Compound & Method & Hole barrier from the film into the substrate [eV] \\
\hline
hexagonal ZnO(11$\bar{2}$0)/tetragonal NiF$_2$(100) stack & ML-r²SCAN+rVV10 with HSE06 band edges & 0.70 \\